- P63/mcm Hf5Si3(10-10) on P21/c La2Si2O7(011): ML-r²SCAN+rVV10 with HSE06 band edges (remark: this method failed a lab check) Schottky barrier to the conduction band 2.01 eV
- I2 Sn2 Te1 (R-3m, #166), H_i center: an ML model of the study of a defect (r²SCAN+rVV10, against HSE06's band edges) (remark: further charges may be stable) formation energy of the defect with the Fermi level at mid-gap, under growth conditions that favour it 1.48 eV
- Ag3 Au3 O28 Tl2 W4 Y8 (010) (P2_1/c, #14): ML-r²SCAN+rVV10 E_vac − E_VBM 4.99 eV
- LiNbO3 (11−20)–Re (0001) interface: ML-r²SCAN+rVV10 with HSE06 band edges Schottky barrier to the conduction band 1.09 eV
- Au1 Si1 (C2/c, #15): ML-r2SCAN meta-GGA (remark: without LO-TO splitting) highest optical phonon frequency at Γ 476 cm-1
- Ag1 Be2 Ga1 O4 (R-3m, #166): ML-r2SCAN meta-GGA electronic dielectric permittivity εel (r2SCAN meta-GGA) 4.45
- Rb2Hf6N9 (P-31m), (0001) surface: ML-r2SCAN meta-GGA work function Φ 1.79 eV
- InAs/In0.25Al0.75As0.875Sb0.125 interface on a (001) GaAs substrate: ML-HSE06+SOC (remark: this method failed a lab check) barrier height for holes going from the first layer to the second layer 0.37 eV
- Al1 Bi1 Ga1 O12 Sb1 Te2 (P2_1, #4), Vac_Al× center, aluminum chemical potential at its upper limit: ML-r2SCAN meta-GGA energy of formation 11.51 eV
- Ca2 H2 O6 S1 (C2, #5): ML-HSE06 hybrid DFT E_form -2.16 eV per atom
- At3 Bi2 Li18 P1 S15 (Cmc2_1, #36): ML-HSE06 hybrid DFT predicted energy band gap 2.30 eV
- In2GeTe (I-42d), Ge and In on each other's sites, charge: 0: ML-r²SCAN+rVV10 site-exchange energy for two neighboring atoms 1.49 eV